formula  symmetry  method  ratio of absorption cross-section to particle volume for a small sphere suspended in water at wavelengths of 400 to 700 nm [μm²/μm³]
CaGe4Rh4Y  P4/mmm  ML-r²SCAN  18.9